Estimates for ideal, clean interfaces

Task: estimate the ML-predicted r2SCAN+rVV10 result for Pnma IrGe(001) on I-42d AgAlSe2(103) (remark: this method failed a lab check: work of separation).
Answer: work of separation 1.6 J/m²

Q: What does ML-predicted r2SCAN+rVV10 give for hexagonal YSi2(11-20) with a tetragonal Nb5Si3(110) overlayer?
A: The work of separation is 3.33 J/m².

Task: estimate the ML-predicted r2SCAN+rVV10 result for Pnma CaSnO3(010) on P21/c ZnAs2(100).
Answer: work of separation 1 J/m²

Q: What does ML-predicted r2SCAN+rVV10 give for tetragonal PtS(110) with a cubic PdCu3(100) overlayer (remark: this method failed a lab check: work of separation)?
A: The work of separation is 2.22 J/m².

Q: What does ML-predicted r2SCAN+rVV10 give for orthorhombic Sc2Te3(001) with a cubic TiPtGe(110) overlayer?
A: The work of separation is 1.87 J/m².

Q: What does ML-predicted r2SCAN+rVV10 give for tetragonal AlGaAs2(001) [zincblende (100)] with an inverse perovskite Ti3AlN(100) overlayer (remark: this method failed a lab check: work of separation)?
A: The work of separation is 2.19 J/m².

Q: What does ML-predicted r2SCAN+rVV10 give for tetragonal TaO2(100) with an orthorhombic Ni3B(010) overlayer?
A: The work of separation is 2.41 J/m².

Task: estimate the ML-predicted r2SCAN+rVV10 result for monoclinic NbSb2(20-1) with a face-centered cubic Au(100) overlayer.
Answer: work of separation 1.77 J/m²